Estimated by a model fitted to DFT

We ran ML-estimated r2SCAN+rVV10 on cubic CuI (110) covered by rhombohedral GeTe (11-20) and found that its work of separation per unit area is 0.61 J/m2.
When P63/mmc Ta3AlC2(0001) on Pnma PtGe(101) is calculated with ML-estimated r2SCAN+rVV10, the work of separation per unit area is 4.14 J/m2.